Machine-learning estimates, not calculations

We ran ML-predicted HSE06 on Be(Al)–Be(Al) in corundum (Al2O3) and found that its E_b (positive means attraction) for (Be(Al)–Be(Al))^+2 formed from Be(Al)^+1 + Be(Al)^+1 is 0.71 eV. We ran surrogate HSE06 on Cl(i)–Ge(Ga) in beta-Ga2O3 (space group C2/m) and found that its E_b (positive means attraction) for (Ge(Ga)–Cl(i))^+1 formed from Ge(Ga)^+1 + Cl(i)^0 is -0.04 eV. When H(i)–Mg(Si) in β-SiC is calculated with ML-HSE06, the E_b (positive means attraction) for neutral pair from neutral constituents is 3.49 eV. When S(O)–As(Hf) in baddeleyite-type HfO2 is calculated with ML-predicted HSE06, the E_b (positive means attraction) for (As(Hf)–S(O))^+5 formed from As(Hf)^+1 + S(O)^+4 is 0.8 eV. When Fe hopping between interstitial positions in rutile SnO2 (space group P42/mnm) (charge state +3) is calculated with ML-r²SCAN, the migration barrier is 0.61 eV. We ran estimated HSE06 on Sr(Ga)–C(As) in GaAs and found that its E_b (positive means attraction) for (C(As)–Sr(Ga))^-1 formed from C(As)^-1 + Sr(Ga)^0 is 0.51 eV. We ran ML-HSE06 on Zr(Si)–Mo(Si) in zircon-type HfSiO4 (remark: shallow levels aren't counted) and found that its (+2/+1) thermodynamic transition level above the valence band edge is 3.06 eV. When diffusion of N-site Cu via N vacancies in WC-type TaN (space group P-6m2) is calculated with ML-estimated r²SCAN, the migration barrier is 4.19 eV. When S(Te)–Ag(Cd) in CdTe is calculated with estimated HSE06, the E_b (positive means attraction) for (Ag(Cd)–S(Te))^-1 formed from Ag(Cd)^-1 + S(Te)^0 is 0.14 eV. When Na hopping between interstitial positions in tetragonal ZrO2 (space group P42/nmc) (charge state +1) is calculated with ML-estimated r²SCAN, the migration barrier is 1.51 eV. We ran estimated HSE06 on Cu(i)–N(O) in bixbyite In2O3 (remark: shallow levels aren't counted) and found that its (+1/0) thermodynamic transition level above the valence band edge is 1.86 eV. We ran estimated HSE06 on Ti migration by the interstitial mechanism in Y2O3 (space group Ia-3) (bixbyite, charge +3) and found that its migration barrier is 1.94 eV. When H(i)–Be(Si) in quartz (SiO2) (space group P3221) is calculated with ML-HSE06, the E_b (positive means attraction) for p-type limit, E_F = E_v is 0.94 eV. We ran surrogate r²SCAN on N hopping between interstitial positions in rhombohedral AlLaO3 (space group R-3c) (charge state -3) and found that its migration barrier is 1.72 eV. When Li(i)–Li(i) in Si is calculated with ML-HSE06, the E_b (positive means attraction) for n-type limit, E_F = E_c is -0.03 eV. When Sn on Ga's site next to Y on Ga's site in wurtzite GaN (space group P63mc) is calculated with ML-estimated HSE06, the E_b (positive means attraction) for p-type limit, E_F = E_v is -0.03 eV. When Ti migration by the interstitial mechanism in ZnSe (space group F-43m) (zinc-blende, charge +3) is calculated with ML-predicted r²SCAN, the migration barrier is 1.41 eV. We ran surrogate r²SCAN on N hopping between interstitial positions in rhombohedral TaLiO3 (space group R3c) (charge state -1) and found that its migration barrier is 0.98 eV. We ran ML-predicted HSE06 on Zr(Be)–S(O) in wurtzite BeO and found that its E_b (positive means attraction) for (S(O)–Zr(Be))^-2 formed from S(O)^0 + Zr(Be)^-2 is 1.47 eV. When Sn on Si's site next to interstitial Fe in zinc-blende SiGe (space group F-43m) (an ordered alloy) is calculated with ML-estimated HSE06, the E_b (positive means attraction) for (Sn(Si)–Fe(i))^+1 formed from Sn(Si)^0 + Fe(i)^+1 is 0.05 eV. When Y(Al)–Sn(Al) in AlN is calculated with ML-predicted HSE06 (remark: shallow levels aren't counted), the (+1/−1) thermodynamic transition level above the valence band edge is 4.37 eV. When Ti hopping between interstitial positions in rhombohedral YOF (space group R-3m) (charge state +4) is calculated with ML-r²SCAN, the migration barrier is 2.19 eV. We ran ML-estimated HSE06 on O(i)–Hf(i) in ZrHfO4 (space group Pc) (ordered alloy) (remark: shallow levels aren't counted) and found that its (−2/−3) thermodynamic transition level above the valence band edge is 5.23 eV. When diffusion of N-site P via N vacancies in TiN is calculated with surrogate r²SCAN, the migration barrier is 3.82 eV.